## CsNa2BS3 (space group Pmmn)
ML-r2SCAN+rVV10 results
distance to the next valence band: 0.011 eV

## BaHg2O2Te (space group P21/m)
ML-r2SCAN+rVV10 results
distance to the next valence band: 0.070 eV

## CuGaAl₄Se₈ (space group Pmna)
ML-r²SCAN results
distance to the next valence band: 0.002 eV

## Cs3Pb2PaO6 (space group R-3m)
ML-r²SCAN results
distance to the next valence band: 0.257 eV

## MgInGaTe4 (space group I4mm)
ML-r2SCAN+rVV10 results
distance to the next valence band: 0.002 eV

## SnSi₃Te₄ (space group Pmn2₁)
ML-r2SCAN+rVV10 results
distance to the next valence band: 0.008 eV

## SrYCuSeS₂ (space group P2₁/c)
ML-r²SCAN results
distance to the next valence band: 0.053 eV

## Si₁₀H₈F₁₄O₁₀ (space group P1̄)
ML-r2SCAN+rVV10 results
distance to the next valence band: 0.239 eV

## Sb₂O₂Te (space group I4/mmm)
ML-r²SCAN results
distance to the next valence band: 1.075 eV

## NaBiO₂ (space group R3̄m)
ML-r2SCAN+U results
distance to the next valence band: 1.284 eV

## BaMg₃CoPF₇ (space group P1̄)
ML-r²SCAN results
distance to the next valence band: 0.499 eV

## CdGaICl₄ (space group C2/m)
ML-r2SCAN+rVV10 results
distance to the next valence band: 0.078 eV